Output of a DFT surrogate for possibly hypothetical materials.

We ran ML-r2SCAN on C$_{16}$H$_{10}$N$_{4}$ (C2, no. 5) and found that its high-frequency dielectric constant ε$_{∞}$ (r2SCAN) is 3.3.
When KUTaO$_{6}$ (Imma, no. 74) is calculated with ML-r2SCAN, the bulk modulus B$_{0}$ is 105 GPa.